Approximate values from a learned model for possibly hypothetical materials.

SrZr<sub>x</sub>Ti<sub>1−x</sub>O<sub>3</sub> (x = 0.25)/LaYO<sub>3</sub> heterojunction grown on LaInO<sub>3</sub>(001) / an ML model of a dielectric-dependent hybrid with spin–orbit coupling (remark: this method failed a lab check) / electron barrier from the first layer into the second 3.14 eV
KTaO<sub>3</sub>/KTa<sub>x</sub>Nb<sub>1−x</sub>O<sub>3</sub> (x = 0.25) heterojunction grown on LaGaO<sub>3</sub>(001) / an ML model of a dielectric-dependent hybrid with spin–orbit coupling (remark: this method failed a lab check) / electron barrier from the first layer into the second -0.62 eV
La<sub>x</sub>Y<sub>1−x</sub>ScO<sub>3</sub> (x = 0.5)/LaScO<sub>3</sub> heterojunction grown on ScInO<sub>3</sub>(001) / an ML model of a dielectric-dependent hybrid with spin–orbit coupling (remark: this method failed a lab check) / electron barrier from the first layer into the second -0.05 eV
Sr<sub>x</sub>Ca<sub>1−x</sub>SnO<sub>3</sub> (x = 0.5)/BiInO<sub>3</sub> heterojunction grown on KTaO<sub>3</sub>(001) / an ML model of a dielectric-dependent hybrid with spin–orbit coupling (remark: this method failed a lab check) / electron barrier from the first layer into the second 0.47 eV
BiLuO<sub>3</sub>/KTaO<sub>3</sub> heterojunction grown on Sr<sub>0.5</sub>Ca<sub>0.5</sub>SnO<sub>3</sub>(001) / an ML model of a dielectric-dependent hybrid with spin–orbit coupling (remark: this method failed a lab check) / electron barrier from the first layer into the second -0.86 eV
KNbO<sub>3</sub>/CaZr<sub>x</sub>Sn<sub>1−x</sub>O<sub>3</sub> (x = 0.5) heterojunction grown on GdScO<sub>3</sub>(001) / an ML model of a dielectric-dependent hybrid with spin–orbit coupling (remark: this method failed a lab check) / electron barrier from the first layer into the second 3.17 eV
β-Al<sub>0.75</sub>In<sub>0.5</sub>Ga<sub>0.75</sub>O<sub>3</sub>/β-(Al<sub>x</sub>Ga<sub>1−x</sub>)<sub>2</sub>O<sub>3</sub> (x = 0.625) heterojunction grown on β-Al<sub>0.5</sub>In<sub>0.25</sub>Ga<sub>1.25</sub>O<sub>3</sub>(001) / an ML model of a dielectric-dependent hybrid with spin–orbit coupling (remark: this method failed a lab check) / electron barrier from the first layer into the second 0.97 eV
β-(Al<sub>x</sub>Ga<sub>1−x</sub>)<sub>2</sub>O<sub>3</sub> (x = 0.75)/β-Al<sub>0.25</sub>In<sub>0.5</sub>Ga<sub>1.25</sub>O<sub>3</sub> heterojunction grown on β-Ga<sub>2</sub>O<sub>3</sub>(001) / an ML model of a dielectric-dependent hybrid with spin–orbit coupling (remark: this method failed a lab check) / electron barrier from the first layer into the second -1.45 eV
Na<sub>x</sub>Ag<sub>1−x</sub>NbO<sub>3</sub> (x = 0.5)/KTaO<sub>3</sub> heterojunction grown on KTa<sub>0.5</sub>Nb<sub>0.5</sub>O<sub>3</sub>(001) / an ML model of a dielectric-dependent hybrid with spin–orbit coupling (remark: this method failed a lab check) / electron barrier from the first layer into the second 0.49 eV
KNbO<sub>3</sub>/BaHf<sub>x</sub>Ti<sub>1−x</sub>O<sub>3</sub> (x = 0.75) heterojunction grown on LaScO<sub>3</sub>(001) / an ML model of a dielectric-dependent hybrid with spin–orbit coupling (remark: this method failed a lab check) / electron barrier from the first layer into the second 1.33 eV
β-AlIn<sub>x</sub>Ga<sub>1−x</sub>O<sub>3</sub> (x = 0.25)/β-Al<sub>1.25</sub>In<sub>0.25</sub>Ga<sub>0.5</sub>O<sub>3</sub> heterojunction grown on β-Al<sub>0.75</sub>In<sub>0.5</sub>Ga<sub>0.75</sub>O<sub>3</sub>(001) / an ML model of a dielectric-dependent hybrid with spin–orbit coupling (remark: this method failed a lab check) / electron barrier from the first layer into the second 0.11 eV
LaAl<sub>x</sub>Lu<sub>1−x</sub>O<sub>3</sub> (x = 0.25)/YInO<sub>3</sub> heterojunction grown on CaTiO<sub>3</sub>(001) / an ML model of a dielectric-dependent hybrid with spin–orbit coupling (remark: this method failed a lab check) / electron barrier from the first layer into the second -1.72 eV
YScO<sub>3</sub>/CaZr<sub>x</sub>Ti<sub>1−x</sub>O<sub>3</sub> (x = 0.75) heterojunction grown on NaNbO<sub>3</sub>(001) / an ML model of a dielectric-dependent hybrid with spin–orbit coupling (remark: this method failed a lab check) / electron barrier from the first layer into the second -2.15 eV
AgTa<sub>x</sub>Nb<sub>1−x</sub>O<sub>3</sub> (x = 0.25)/LaInO<sub>3</sub> heterojunction grown on PrScO<sub>3</sub>(001) / an ML model of a dielectric-dependent hybrid with spin–orbit coupling (remark: this method failed a lab check) / electron barrier from the first layer into the second 1.92 eV
SrTiO<sub>3</sub>/Ba<sub>0.5</sub>Pb<sub>0.5</sub>Sn<sub>0.25</sub>Ti<sub>0.75</sub>O<sub>3</sub> heterojunction grown on Ba<sub>0.5</sub>Sr<sub>0.5</sub>TiO<sub>3</sub>(001) / an ML model of a dielectric-dependent hybrid with spin–orbit coupling (remark: this method failed a lab check) / electron barrier from the first layer into the second -0.20 eV
PbTiO<sub>3</sub>/BiInO<sub>3</sub> heterojunction grown on SrTiO<sub>3</sub>(001) / an ML model of a dielectric-dependent hybrid with spin–orbit coupling (remark: this method failed a lab check) / electron barrier from the first layer into the second 0.95 eV
SrSnO<sub>3</sub>/LaScO<sub>3</sub> heterojunction grown on SrZr<sub>0.5</sub>Ti<sub>0.5</sub>O<sub>3</sub>(001) / an ML model of a dielectric-dependent hybrid with spin–orbit coupling (remark: this method failed a lab check) / electron barrier from the first layer into the second 2.55 eV
NaNbO3/K0.5Na0.5NbO3 on PrScO3(001) / an ML model of a dielectric-dependent hybrid with spin–orbit coupling (remark: this method failed a lab check) / electron barrier from the first layer into the second -0.16 eV
La0.5Y0.5Sc0.75Lu0.25O3/CaZrO3 on LaScO3(001) / an ML model of a dielectric-dependent hybrid with spin–orbit coupling (remark: this method failed a lab check) / electron barrier from the first layer into the second -0.86 eV
CaTi0.5Ge0.5O3/BaHf0.25Ge0.75O3 on BiAl0.75Sc0.25O3(001) / an ML model of a dielectric-dependent hybrid with spin–orbit coupling (remark: this method failed a lab check) / electron barrier from the first layer into the second -1.03 eV
β-(In<sub>x</sub>Ga<sub>1−x</sub>)<sub>2</sub>O<sub>3</sub> (x = 0.25)/β-Al<sub>0.75</sub>In<sub>0.5</sub>Ga<sub>0.75</sub>O<sub>3</sub> heterojunction grown on β-Ga<sub>2</sub>O<sub>3</sub>(−201) / an ML model of a dielectric-dependent hybrid with spin–orbit coupling (remark: this method failed a lab check) / electron barrier from the first layer into the second 0.36 eV
β-Al<sub>0.75</sub>In<sub>0.5</sub>Ga<sub>0.75</sub>O<sub>3</sub>/β-Ga<sub>2</sub>O<sub>3</sub> heterojunction grown on β-Al<sub>0.5</sub>In<sub>0.25</sub>Ga<sub>1.25</sub>O<sub>3</sub>(−201) / an ML model of a dielectric-dependent hybrid with spin–orbit coupling (remark: this method failed a lab check) / electron barrier from the first layer into the second -0.27 eV
PbTiO<sub>3</sub>/Sr<sub>x</sub>Pb<sub>1−x</sub>HfO<sub>3</sub> (x = 0.5) heterojunction grown on SrTiO<sub>3</sub>(001) / an ML model of a dielectric-dependent hybrid with spin–orbit coupling (remark: this method failed a lab check) / electron barrier from the first layer into the second 1.31 eV
BiAlO<sub>3</sub>/CsSbO<sub>3</sub> heterojunction grown on NaTa<sub>0.5</sub>Sb<sub>0.5</sub>O<sub>3</sub>(001) / an ML model of a dielectric-dependent hybrid with spin–orbit coupling (remark: this method failed a lab check) / electron barrier from the first layer into the second -1.93 eV
β-(Al<sub>x</sub>Ga<sub>1−x</sub>)<sub>2</sub>O<sub>3</sub> (x = 0.375)/β-Al<sub>1.25</sub>In<sub>0.25</sub>Ga<sub>0.5</sub>O<sub>3</sub> heterojunction grown on β-Al<sub>1.25</sub>Ga<sub>0.75</sub>O<sub>3</sub>(−201) / an ML model of a dielectric-dependent hybrid with spin–orbit coupling (remark: this method failed a lab check) / electron barrier from the first layer into the second 0.12 eV
Ba<sub>x</sub>Pb<sub>1−x</sub>TiO<sub>3</sub> (x = 0.5)/PbTiO<sub>3</sub> heterojunction grown on Ca<sub>0.5</sub>Pb<sub>0.5</sub>Zr<sub>0.5</sub>Sn<sub>0.5</sub>O<sub>3</sub>(001) / an ML model of a dielectric-dependent hybrid with spin–orbit coupling (remark: this method failed a lab check) / electron barrier from the first layer into the second 0.09 eV
Y0.5Bi0.5ScO3/K0.5Ag0.5TaO3 on AgNbO3(001) / an ML model of a dielectric-dependent hybrid with spin–orbit coupling (remark: this method failed a lab check) / electron barrier from the first layer into the second -1.43 eV
β-Al0.5In0.5GaO3/β-Ga2O3 on β-AlIn0.25Ga0.75O3(010) / an ML model of a dielectric-dependent hybrid with spin–orbit coupling (remark: this method failed a lab check) / electron barrier from the first layer into the second 0.14 eV
β-AlIn<sub>x</sub>Ga<sub>1−x</sub>O<sub>3</sub> (x = 0.25)/β-(In<sub>x</sub>Ga<sub>1−x</sub>)<sub>2</sub>O<sub>3</sub> (x = 0.125) heterojunction grown on β-Al<sub>1.25</sub>Ga<sub>0.75</sub>O<sub>3</sub>(001) / an ML model of a dielectric-dependent hybrid with spin–orbit coupling (remark: this method failed a lab check) / electron barrier from the first layer into the second -0.76 eV
β-AlIn<sub>x</sub>Ga<sub>1−x</sub>O<sub>3</sub> (x = 0.5)/β-(In<sub>x</sub>Ga<sub>1−x</sub>)<sub>2</sub>O<sub>3</sub> (x = 0.125) heterojunction grown on β-Al<sub>0.25</sub>In<sub>0.25</sub>Ga<sub>1.5</sub>O<sub>3</sub>(001) / an ML model of a dielectric-dependent hybrid with spin–orbit coupling (remark: this method failed a lab check) / electron barrier from the first layer into the second -0.29 eV
β-Al1.25In0.25Ga0.5O3/β-Al1.5In0.5O3 on β-Al0.5Ga1.5O3(−201) / an ML model of a dielectric-dependent hybrid with spin–orbit coupling (remark: this method failed a lab check) / electron barrier from the first layer into the second 0.20 eV
CaSnO3/PbHf0.25Ge0.75O3 on SrSn0.5Ti0.5O3(001) / an ML model of a dielectric-dependent hybrid with spin–orbit coupling (remark: this method failed a lab check) / electron barrier from the first layer into the second -0.37 eV